Note: every value here is a machine-learned estimate of the named method's result; none was calculated or measured. Some random noise has been added.

Result for a single C atom replacing As and one Ni atom in place of a host Ga atom side by side in zinc-blende GaAs, estimated HSE06 level, association energy (energy released on pairing, with all species neutral): -0.23 eV.
Note that the estimated HSE06 neutral-pair binding energy for the nearest-neighbour pair of Zr at an interstitial site and vanadium at an interstitial site in InGaAs2 (P-4m2) is about 1.45 eV.
Our estimated HSE06 estimate of the pairing energy (isolated neutral defects minus neutral pair, positive if bound) for B at a site normally held by Ga and interstitial Cr in adjacent positions in the InGaZnO4 lattice is 2.1 eV.
Result for the centre in rutile SnO2 resulting from the capture of an extra O atom between lattice sites by the V_Sn defect, estimated HSE06 level, pair binding energy (energy of the isolated neutral defects minus that of the neutral pair): 3.4 eV.
The value we adopt for the estimated HSE06 pair dissociation energy (energy needed to split the neutral pair into isolated neutral defects) of the product of a single S interstitial falling into a single O vacancy in SnO2 is about 5.0 eV.
For the nearest-neighbour pair of the Ta interstitial and Fe at a site normally held by Sr in tetragonal SrTiO3, the neutral-pair binding energy expected from estimated HSE06 is about 5.6 eV.
Within estimated HSE06, the neutral binding energy (referenced to the two isolated neutral defects, positive if pairing is favoured) for the nearest-neighbour configuration of the Sb-on-N substitution and substitutional Sb on the B site in cubic BN comes to -1.72 eV.
